{"compound": "Rh3W (111)", "space_group": "Pm-3m", "method": "ML-DFT-r2SCAN", "DFT-r2SCAN NH3 adsorption energy [eV]": -1.27}
{"compound": "RePd3", "space_group": "C2/m", "system": "(201) surface", "method": "ML-RPBE", "RPBE-calculated adsorption energy E_ads for CH3 [eV]": 0.63}
{"compound": "Sc6Se3Si2Te (010)", "space_group": "C2/m", "method": "ML-DFT-r2SCAN", "DFT-r2SCAN adsorption energy of atomic hydrogen [eV]": -0.12}
{"compound": "B4Sb3Zn (001)", "space_group": "P1", "method": "ML-RPBE", "N adsorption energy (RPBE) [eV]": 0.72}